Machine-learning estimates, not calculations

With ML-predicted r2SCAN+rVV10, we obtain for Tl(0001) on MgF2(110) (rutile structure) (remark: this method failed a lab check: a work of adhesion's change between two substrates) an interfacial cleavage energy of 0.4 J m⁻².

With ML-predicted r2SCAN+rVV10, we obtain for Ti2InN (0001) [P63/mmc] covered by LiTl (111) [Pm-3m] a work of separation (WoS) of 2.7 J m⁻².

With ML-predicted r2SCAN+rVV10, we obtain for bismuth oxybromide (001) [P4/nmm] covered by yttrium diboride (11-20) [P6/mmm] (remark: this method failed a lab check: work of separation) a work of separation (WoS) of 0.8 J m⁻².

With ML-predicted r2SCAN+rVV10, we obtain for Pa-3 ZnSe2(110) on C2/m SrBi2O4(100) a work of separation (WoS) of 0.3 J m⁻².